Properties predicted by machine learning for known or invented materials (not first-principles results):

Calculations on a Li-for-Mg substitution in Mg3CdTe4 (space group P-4m2) with ML-r2SCAN+rVV10 with HSE06 band edges (remark: further charges may be stable) yield a transition level above valence band (0/-1) of 0.5 eV.
Calculations on a BaS(100)/Ba4Ta2O9(10-10) junction with ML-r2SCAN+rVV10 (remark: this method failed a lab check) yield a work of separation of 0.6 J/m².
With ML-HSE06+SOC, we obtain for AlAs/In0.1875Al0.8125As0.125P0.875, strained to GaAs (001) (remark: this method failed a lab check) an electron barrier from the first layer into the second of -0.2 eV.
With ML-DFT (r2SCAN), we obtain for Fe5In (space group Cmmm) (remark: without LO-TO splitting) a highest zone-center phonon frequency of 283 cm⁻¹.
Calculations on YScZn2In2Se3I3 (space group Cmcm) with ML-r2SCAN+rVV10 yield a mean lattice thermal conductivity with one isotope of each element at 300 K by the Boltzmann equation in r2SCAN of 0.6 W/(m K).
With ML-DFT (r2SCAN), we obtain for Ce7Si (space group C2/m) a predicted band gap of 0.0 eV.
With ML-r2SCAN+rVV10, we obtain for MgAs (space group Immm) a bulk modulus of 55 GPa.
Calculations on WNiPd (space group Cmcm) with ML-DFT (r2SCAN) yield a formation energy of 0.0 eV per atom.
With ML-r2SCAN+rVV10, we obtain for Ca5As2OSe (space group Cmc2_1) a mean electron effective mass of 0.4 electron masses.
With ML-hybrid DFT (HSE06), we obtain for the (111) facet of cubic holmium oxide (from the bulk band edges) (remark: 4f levels left out) an ionization potential of 6.9 eV.
Calculations on AlAs0.75Sb0.25/In0.5625Al0.4375As0.3125P0.6875 on InP(110) with ML-HSE06+SOC (remark: this method failed a lab check) yield an electron barrier from the first layer into the second of -0.2 eV.
With ML-r2SCAN with HSE06 band edges, we obtain for the Si self-interstitial in chalcopyrite MgSiSb2 (Δμ at the growth limit of lowest defect ΔH_f) (remark: further charges may be stable) a formation energy with Fermi level in mid gap of 2.5 eV.
With ML-DFT (r2SCAN), we obtain for the (103) facet of LaScHfPt2 (space group I-4m2) a surface energy of 1.4 J/m².
Calculations on Sr3CuIrO6 (space group C2/c) with ML-DFT (r2SCAN) (remark: without LO-TO splitting) yield a highest zone-center phonon frequency of 627 cm⁻¹.
With ML-DFT (r2SCAN), we obtain for Sm(HSO4)3·H2O (space group P-1) a formation energy of -1.6 eV per atom.
Calculations on the (130) surface of TlCoNpS3 (space group Cmc21) (from the bulk band edges) with ML-hybrid DFT (HSE06) yield an ionization potential of 5.3 eV.
With ML-HSE06+SOC, we obtain for CdTe0.125Se0.875/In0.75Al0.25As0.875Sb0.125, strained to GaSb (001) (remark: this method failed a lab check) a hole barrier from the first layer into the second of -0.7 eV.
Calculations on K2GaSb2 (space group Pnma) with ML-r2SCAN+rVV10 yield a hole mass of 1.4 m_e.
With ML-r2SCAN+rVV10, we obtain for a-(Sc2O3)0.408(GeO2)0.479(WO3)0.113 (remark: a learned potential made the glass) a Young's modulus of 100 GPa.
Calculations on the (110) facet of Ba8Ta6Co3As8N3 (space group C2/m) with ML-DFT (r2SCAN) yield a surface energy of 0.8 J/m².
Calculations on a neutral O monovacancy in Al(SO4)F (space group P-1) (oxygen chemical potential at its upper limit) with ML-DFT (r2SCAN) yield a formation energy of 3.4 eV.
Calculations on α-In2Se3 monolayer (octahedral In down)/Cd(10-10) with ML-r2SCAN+rVV10 yield a unrelaxed work of separation of 0.5 J/m².
With ML-r2SCAN+rVV10 with HSE06 band edges, we obtain for InSe monolayer/Fe(110) (remark: this method failed a lab check) an electron barrier of 0.7 eV.
Calculations on the (101) facet of La4Pt21Au7 (space group Pm) with an ML model of the study of adsorption in HSE06 (starting from r2SCAN's structures) yield an adsorption energy of H by HSE06 of -0.8 eV.